| crystal | space group | method | estimated band-gap energy [eV] |
|---|---|---|---|
| YCu<sub>2</sub>Si<sub>3</sub>Ag<sub>3</sub>S<sub>9</sub> | P2 | ML-HSE | 2.41 |
| K<sub>5</sub>As<sub>3</sub>O<sub>10</sub> | C2/c | ML-DD-r²SCANH | 7.81 |
| Y<sub>2</sub>CdVO<sub>6</sub> | P2<sub>1</sub> | ML-HSE | 2.76 |
| Mg<sub>2</sub>Sc<sub>3</sub>V<sub>4</sub>O<sub>17</sub> | C2/m | ML-HSE | 0.27 |